{"formula": "Pt2AgGa10La2", "sg": "C2/m", "xc": "ML-r2SCAN", "g(E_F) [per eV per atom]": 0.315}